CrHf on amorphous HfO2 / ML-DFT (r2SCAN) (remark: a learned potential made the glass) / W_sep (unrelaxed) 3.7 J m-2
film of Ba3Be on Al2O3 / ML-DFT (r2SCAN) (remark: a learned potential made the glass) / W_sep (unrelaxed) 2.5 J m-2
film of crystalline HfC on HfSiO4, interfacial oxygen 4.5 nm⁻² / ML-DFT (r2SCAN) (remark: a learned potential made the glass) / W_sep (unrelaxed) 2.2 J m-2
film of largely disordered TaPt on ZrO2, interfacial oxygen 2 nm⁻² / ML-DFT (r2SCAN) (remark: a learned potential made the glass) / W_sep (unrelaxed) 4.0 J m-2
film of NbRu on Al2O3, interfacial oxygen 2 nm⁻² / ML-DFT (r2SCAN) (remark: a learned potential made the glass) / W_sep (unrelaxed) 2.6 J m-2
film of RuSi on ZrO2 / ML-DFT (r2SCAN) (remark: a learned potential made the glass) / W_sep (unrelaxed) 1.5 J m-2
film of crystalline Ti3CaN4 on HfO2 / ML-DFT (r2SCAN) (remark: a learned potential made the glass) / W_sep (unrelaxed) 2.0 J m-2
PtSr on amorphous Al2O3 / ML-DFT (r2SCAN) (remark: a learned potential made the glass) / W_sep (unrelaxed) 1.8 J m-2